Calculated results with some random noise added

- zircon-type HfSiO<sub>4</sub> (I4<sub>1</sub>/amd), Br diffusing interstitially, q=+1: approximate HSE06 migration barrier along [0 0 1] 0.15 eV
- Ge, He diffusing interstitially, q=0: approximate r2SCAN migration energy (E<sub>m</sub>) for three-dimensional transport 0.54 eV
- GaP, Au diffusing interstitially, q=+1: approximate r2SCAN migration energy (E<sub>m</sub>) for three-dimensional transport 0.35 eV
- orthorhombic Si<sub>2</sub>N<sub>2</sub>O (Cmc2<sub>1</sub>), Pd diffusing interstitially, q=0: approximate HSE06 migration barrier along [0 0 1] 0.44 eV
- AlN, Ti diffusing interstitially, q=+2, unpaired electrons: 2: approximate r2SCAN (remark: r2SCAN's barrier changed by +0.32 eV from the smaller supercell to the larger, so it may not be converged in the cell's size; The lowest form's or the saddle's largest moves, in the smaller cell and then in HSE06, add up to over 0.8 Å, so HSE06's value is less sure) migration barrier within the (0 0 1) plane 2.15 eV
- SiGe (F-43m), Ca migration by the interstitial mechanism, ordered zinc-blende, charge +2: approximate r2SCAN migration energy (E<sub>m</sub>) for three-dimensional transport 1.2 eV
- MgO, V<sub>O</sub>-mediated C<sub>O</sub> diffusion, q=0, unpaired electrons: 2: approximate r2SCAN (remark: If the spin changes on the way, to 0 unpaired electrons, the barrier in r2SCAN could be as low as 3.45 eV; If the spin changes on the way, to 0 unpaired electrons, the barrier in HSE06 could be as low as 3.22 eV) migration energy (E<sub>m</sub>) for three-dimensional transport 3.63 eV
- bixbyite Sc<sub>2</sub>O<sub>3</sub> (Ia-3), Pd diffusing interstitially, q=0: approximate r2SCAN migration energy (E<sub>m</sub>) for three-dimensional transport 0.76 eV
- GeO2 (P42/mnm), Fe migration by the interstitial mechanism, rutile, charge +2: approximate r2SCAN (remark: At the highest saddle the closed shell isn't the lowest electronic state; If the spin changes on the way, to 4 unpaired electrons, the barrier in r2SCAN could be as low as 0.62 eV; If the spin changes on the way, to 2 unpaired electrons, the barrier in r2SCAN in the smaller cell could be as low as 1.18 eV) migration barrier along [0 0 1] 2.85 eV
- garnet Y<sub>3</sub>Al<sub>5</sub>O<sub>12</sub> (Ia-3d), Au diffusing interstitially, q=-1: approximate HSE06 (remark: r2SCAN's barrier changed by +0.37 eV from the smaller supercell to the larger, so it may not be converged in the cell's size; In r2SCAN a form with the displaced host atom further from the guest, or the host further rearranged, lies up to 0.9 eV below the lowest compact form) migration energy (E<sub>m</sub>) for three-dimensional transport 1.04 eV
- orthorhombic NiSi (Pnma), V<sub>Ni</sub>-mediated Mo<sub>Ni</sub> diffusion: approximate r2SCAN migration barrier along [0 1 0] 1.71 eV
- GaN, Co diffusing interstitially, q=+1, unpaired electrons: 2: approximate HSE06 migration barrier within the (0 0 1) plane 1.29 eV
- rutile TiO<sub>2</sub> (P4<sub>2</sub>/mnm), Mn diffusing interstitially, q=+3, unpaired electrons: 4: approximate HSE06 migration barrier along [0 0 1] 0.44 eV
- monoclinic ZrO<sub>2</sub> (P2<sub>1</sub>/c), Cr diffusing interstitially, q=+3, unpaired electrons: 3: approximate r2SCAN migration barrier along [1 0 1] 2.5 eV
- GaSb, H diffusing interstitially, q=+1: approximate r2SCAN migration energy (E<sub>m</sub>) for three-dimensional transport 0.1 eV
- Ir (Fm-3m), Ru migration by the vacancy mechanism, fcc, on Ir's site, paired with a vacancy of Ir: approximate r2SCAN migration energy (E<sub>m</sub>) for three-dimensional transport 2.98 eV